Estimates, from a fitted model

Columns: ML-estimated thermal conductivity [W/(m K)]; ML-estimated melting temperature [K]
Ba2RuSe4 | 0.66, 1355
Sb2Te2.8S0.2 | 0.93, 823
Ca3.4Mg0.6GdB3O10 | 2.21, 1733
ErAl3Tm4O12 | 3.33, 2166
KTi2Ag3S6 | 0.487, 1089
Rb0.8Co0.16Fe1.44SeS | 1.60, 1177
GdCd2PSi2As4 | 1.87, 1254
NCl2 (I41/a) | 2.05, 235
PN3O6 | 2.47, 359
CeInFe2Te5 (#36) | 0.94, 1196
CaNb4O11 | 2.46, 1807
Eu3GaAs3 | 1.44, 1576
K2Pr0.75Dy0.25Ag3Te4 | 0.457, 1160
CeSbTe2O | 0.73, 1275
O2PrTl | 1.57, 1532
Ca4Mn2In2Si2O15 | 2.18, 1721